Ta4PdZn (space group #125) by ML-r²SCAN => net magnetic moment 0.00 μB per atom